Approximate values from a learned model for known or invented materials:

| Formula | Space group | Case | Method | Remark | Result |
|---|---|---|---|---|---|
| amorphous SiₓHf₁₋ₓO₂ (x = 0.6)/1L MoS₂ | - | - | ML-r2SCAN with hybrid band edges | a learned potential made the glass; this method failed a lab check | ΔEc (Si₀.₆Hf₀.₄O₂ relative to MoS₂) 2.66 eV |
| 1L ZrNCl contacted by ZrSiSe | - | - | ML-r2SCAN+rVV10 with HSE06 band edges | this method failed a lab check | n-type Schottky barrier 0.37 eV |
| Ca3Hf on amorphous HfO2 | - | - | ML-r2SCAN | a learned potential made the glass; this method failed a lab check | effective work function 3.25 eV |
| monoclinic Cd₂MgTe₃ | Cc, No. 9 | - | ML-r2SCAN+rVV10 | - | modulus of rigidity 12.9 GPa |
| Ir2Pd | Cmcm | - | ML-r2SCAN | - | bulk modulus K 304 GPa |
| monoclinic WBe₂O₄(1 0 0) | C2, No. 5 | - | ML-r2SCAN | - | H adsorption energy (r2SCAN) -0.16 eV |
| rhombohedral Y₂SCl₂(0001) | R3̄m, No. 166 | - | ML-r2SCAN | - | surface energy 0.03 J/m² |
| Co3MnSe4 | Pmn21 | - | ML-r2SCAN+rVV10 | - | predicted band gap Eg 0.38 eV |
| monoclinic RuLu₂O₅(1 0 1̄) | C2/m, No. 12 | - | ML-r2SCAN | - | surface energy 1.15 J/m² |
| amorphous Al45Ti39Pb16 oxide | - | - | ML-r2SCAN+rVV10 | a learned potential made the glass | gravimetric density 4.53 g/cm³ |
| monolayer MoTe2 on In(101) | - | - | ML-r2SCAN+rVV10 with HSE06 band edges | this method failed a lab check | n-type Schottky barrier 0.36 eV |
| InNbS4 | P2/c | In and Nb on each other's sites, charge: 0 | ML-r2SCAN | - | site-exchange energy for two neighboring atoms 0.99 eV |
| Nd2SnO5 | Pnma | Nd and Sn on each other's sites, charge: 0 | ML-r2SCAN | - | site-exchange energy for two neighboring atoms 2.52 eV |
| cubic BaSi₂S₅ | Fd3̄m, No. 227 | - | ML-r2SCAN+rVV10 | without LO-TO splitting | top zone-centre optical mode 626 cm-1 |
| monoclinic Pb₃FeTl₁₅I₅Br₁₈ | C2/c, No. 15 | - | ML-r2SCAN+U+rVV10 | - | modulus of rigidity 7.8 GPa |
| monoclinic ordered Mg₀.₂Hg₀.₄Cd₀.₄O | Cm, No. 8 | - | ML-r2SCAN+rVV10 | - | formation enthalpy -1.21 eV/atom |
| BaTiO3 | R3m | B on O's site | ML-r2SCAN with HSE06 band edges | further charges may be stable | E(0/-1) - E_VBM 3.01 eV |
| 1L ZrS₂ contacted by Cu (110) | - | - | ML-r2SCAN+rVV10 with HSE06 band edges | this method failed a lab check | n-type Schottky barrier 0.35 eV |
| Cu3Au-type Ni₃In | - | neutral nickel vacancy, Ni-rich | ML-r2SCAN | - | E_f 0.81 eV |
| Sc2WO6 | P2/c | interstitial Ni | an ML model of the study of a defect (r2SCAN, against HSE06's band edges) | further charges may be stable | ΔEf of the defect at midgap under optimal growth conditions for its formation -0.11 eV |
| orthorhombic Fe₃TlRbSe₄ | Fmmm, No. 69 | neutral selenium vacancy, Se-rich | ML-r2SCAN | - | E_f 2.87 eV |
| BaRh5Sb3 | Cmcm | (221) surface | ML-r2SCAN | - | H adsorption energy (r2SCAN) -0.86 eV |
| PdCoO₂ contact to diamond (001) | - | - | ML-r2SCAN with HSE06 band edges | this method failed a lab check | n-type Schottky barrier 3.54 eV |
| tetragonal Pd₄Se (001)/cubic SnO (110) junction | - | - | ML-r2SCAN+rVV10 | this method failed a lab check | W_sep 2.27 J/m² |